Estimates for ideal, clean interfaces

Ca(001) on ZrO2(100) (polar orthorhombic hafnia structure) / ML-r2SCAN+rVV10 (remark: this method failed a lab check: a work of adhesion's change between two substrates) / ideal work of separation 1.51 J/m^2
hexagonal Hf2S(0001)/hexagonal MoN(11-20) interface / ML-r2SCAN+rVV10 / ideal work of separation 4.64 J/m^2